Formula & Space group & System & Functional & Remark & Transition level above valence band (0/-1) [eV] \\
\hline
LaAl3Se6 & P21/m & V on Al's site & ML-DD-RSH-CAM & further charges may be stable & 0.97 \\
Be$_5$Se$_2$Te$_3$ & I-4m2, No. 119 & In-on-Be substitution ($\mathrm{In_{Be}}$) & ML-DFT-HSE06 & further charges may be stable & 2.22 \\
Bi$_2$O$_3$Te$_3$Y$_2$ & Fdd2, No. 43 & N-on-O substitution ($\mathrm{N_{O}}$) & ML-DD-RSH-CAM & further charges may be stable & 0.00 \\
BeN$_2$SrZn & Fmmm, No. 69 & antisite Zn on the N sublattice ($\mathrm{Zn_{N}}$) & ML-r2SCAN with HSE06 band edges & further charges may be stable & 1.96 \\
CuLa$_3$Se$_7$Si & P6$_3$, No. 173 & N-on-Se substitution ($\mathrm{N_{Se}}$) & ML-DD-RSH-CAM & further charges may be stable & 0.73 \\
LaAs$_2$ (lanthanum diarsenide) & Cc, No. 9 & antisite As on the La sublattice ($\mathrm{As_{La}}$) & ML-DD-RSH-CAM & further charges may be stable & 0.80 \\
CdSe$_2$Zn & P3m1, No. 156 & Zn monovacancy ($\mathrm{V_{Zn}}$) & ML-DFT-HSE06 & further charges may be stable & 0.57 \\
Ba$_2$GaLaO$_5$ & P2$_1$/c, No. 14 & C-on-O substitution ($\mathrm{C_{O}}$) & ML-r2SCAN with HSE06 band edges & further charges may be stable & 2.98 \\